ML-DFT (r2SCAN) predicts that Al₉La₄Ba (space group R3̄m) has a bulk modulus of 59 GPa. ML-r2SCAN+rVV10 gives KLiCS3 (space group C2/m) an electron effective mass of 0.85 m_e. ML-hybrid DFT (HSE06) gives Te(F) in IrF₃ (space group R3̄c) (remark: further charges may be stable) a transition level above valence band (0/-1) of 2.39 eV. ML-r2SCAN+rVV10 gives amorphous Si₀.₄Al₀.₃₁Hf₀.₂₉O₀.₈₈₄N₀.₆₄ (remark: a learned potential made the glass) a Young's modulus of 158 GPa.